| crystal | symmetry | system | method | remark | result |
|---|---|---|---|---|---|
| La2Ba2Se5 | P-1 | at 300 K | ML-r2SCAN+rVV10 | - | isotopically pure κ_ph 1.5 W/m-K |
| Bi5AlGeO12 | C2 | - | ML-r²SCAN | - | estimated energy band gap 1.7 eV |
| non-crystalline Al21.4Ti11.4Si4.1O63.1 | - | - | ML-r²SCAN | a learned potential made the glass | formation energy -3.1 eV atom⁻¹ |
| Rb8Si2MoSe2I4O7 | P-1 | - | ML-r2SCAN+rVV10 | - | effective mass of a hole (m*_h) 8 mₑ |
| Eu2Zn11In6As9Rh3 | P2_1/m | (100) surface plane | ML-r2SCAN+rVV10 | - | work function Φ 4.2 eV |
| Al2B3N | Pmma | (211) surface plane | ML-r²SCAN | - | work function Φ 4.2 eV |
| Y5AuTe8 | P-42m | (001) surface plane | ML-r2SCAN+rVV10 | - | valence band maximum below the vacuum level 5.6 eV |
| Pd2YSi2 | I4/mmm | - | ML-r²SCAN | - | bare plasma frequency ω_pl 5.5 eV |
| Ta6Ga3Sb3P3Ir7 | I-42d | - | ML-DD-r2SCANH with spin-orbit coupling | - | estimated energy band gap 1.0 eV |
| TiN(100) (Fm-3m)/CaSe(100) (Fm-3m) interface | - | - | ML-r2SCAN+rVV10 with HSE06 band edges | this method failed a lab check | Schottky barrier to the conduction band 0.6 eV |
| Ge(111)/VB interface | - | - | ML-r2SCAN with HSE06 band edges | this method failed a lab check | Schottky barrier to the conduction band 0.6 eV |
| Zn9Ag2Zr | R-3m | - | ML-r²SCAN | - | G-modulus 50 GPa |